C7H7TiO3 (P3) by ML-r2SCAN+rVV10 -> ΔH_f -0.57 eV/atom
O4 Pb2 Sn1 (Cmmm, No. 65), (111)-oriented surface, from the bulk band edges by ML-r²SCAN -> E_vac − E_VBM 5.34 eV